MnAs₂Se₄ homobilayer; ML-r²SCAN+rVV10 (remark: this method failed a lab check); separation energy per unit area 0.307 J/m²
Ba4LaOs3O12 [P1]; ML-HSE06 hybrid DFT; electronic dielectric constant 5.57
junction between AlₓGa₁₋ₓP (x = 0.125) and Al₀.₃₇₅Ga₀.₆₂₅As₀.₇₅Sb₀.₂₅ (substrate: AlAs₀.₁₂₅P₀.₈₇₅(001)); ML-HSE06 + spin-orbit coupling (remark: this method failed a lab check); conduction-band edge of the second layer above that of the first layer -0.07 eV
Sb₂SiO₅ [#36]; ML-r2SCAN meta-GGA; electronic dielectric constant 4.01
CsCN [Pmmn], (010) surface; ML-r2SCAN meta-GGA; ionization potential 6.24 eV
Mg₂Ni₃In₃ [#123]; ML-DFT (PBEsol); formation energy from the elements -0.16 eV atom⁻¹
ordered CaSe₀.₅S₀.₅ [#186], carriers: holes; ML-HSE06 with spin-orbit coupling where it matters, averaged at 300 K, over all directions; average hole effective mass (HSE06) 0.81 m_0
Ge₄₆Se₁₂Te₄₂ glass; ML-r²SCAN+rVV10 (remark: a learned potential made the glass); tensile modulus 27.4 GPa
CaMnHf2Se6 [P2/m]; ML-HSE06 hybrid DFT; predicted Eg 1.40 eV
KBiCdBr₆ [#163]; ML-r²SCAN+rVV10; electron effective mass m* 1.48 m_0
(0 1 2)-oriented ordered Ba₁.₅Sr₀.₅Si₃Au surface [#26]; ML-r2SCAN meta-GGA; surface energy σ 0.72 J/m²
Zr₅IrSe₁₀ [#36]; ML-HSE06 hybrid DFT; predicted Eg 0.00 eV
Mn [#217], dilute Sc dopant; ML-r2SCAN meta-GGA; ΔH_sol (elemental solute reference) -0.26 eV
La [#194], dilute As dopant; ML-r2SCAN meta-GGA; ΔH_sol (elemental solute reference) -2.36 eV
CsGeI₃(112̄0) (R3m) with a RuAl(110) (Pm3̄m) overlayer; ML-r²SCAN+rVV10 (remark: this method failed a lab check); work of separation per unit area 1.09 J/m²
AgCuCdSiS₄ [#82], H in an interstitial position, in the growth that favours it most; ML-r²SCAN with HSE06 band edges (remark: further charges may be stable); defect formation energy E^f for a mid-gap Fermi level 1.69 eV
Al₃₂Ge₂₈Te₄₀ glass; ML-r²SCAN+D3 (remark: a learned potential made the glass); form. energy -0.27 eV atom⁻¹
RbNaCaMgCl₆ [#2]; ML-r2SCAN meta-GGA; clamped-ion permittivity ε∞ computed with the r2SCAN functional 2.53
La₂HfPd₉ [#123]; ML-r2SCAN meta-GGA; incompressibility 138 GPa
ScCu₃Fe [#221], Cu_Sc–Sc_Cu double antisite, charge: 0; ML-r2SCAN meta-GGA; energy cost of swapping two nearby atoms 1.11 eV
amorphous Pt53Si47 oxide; ML-r2SCAN meta-GGA (remark: a learned potential made the glass); static dielectric constant ε0 7.5
Mn₃CrFe₃Co₂₁ [#38]; ML-r2SCAN meta-GGA; shear modulus 96 GPa
BaSrMgS₃ [#62]; ML-r²SCAN+rVV10; electron effective mass m* 0.53 m_0
crystalline ZrC in contact with amorphous Al₂O₃; ML-r2SCAN meta-GGA (remark: a learned potential made the glass); work of separation W_sep without relaxation 1.63 J/m²